PtMg₆Zn₄ (P6̄m2), (101̄0)-oriented surface by ML-RPBE => ΔE_H (RPBE) -0.10 eV
CuIn5S8 (F-43m), (100) surface by ML-RPBE => ΔE_O (RPBE) 2.23 eV
Pd₈AuGa₂ (C2/m), (111̄)-oriented surface by ML-RPBE => ΔE_C (RPBE) 2.64 eV
LaPt3 (P63/mmc), (0001) surface by an ML model of the study of adsorption in HSE06+D4 (starting from r2SCAN's structures) => ΔE_H* (HSE06+D4) -0.94 eV
TiAgB (P-3m1), (0001) surface by ML-DFT-r2SCAN => adsorption energy E_ads of F at the r2SCAN level -0.29 eV
Ca₂Na₂NiO₂Se₂ (I4/mmm), (112)-oriented surface by ML-RPBE => ΔE_N (RPBE) 1.44 eV
MnPdAl₂ (Fm3̄m), (110)-oriented surface by ML-RPBE => ΔE_N (RPBE) -0.43 eV
TaMn₂Ru₂O₁₀ (P2₁/c), (201̄)-oriented surface by an ML model of the study of adsorption in HSE06+D4 (starting from r2SCAN's structures) => ΔE_F* (HSE06+D4) 0.04 eV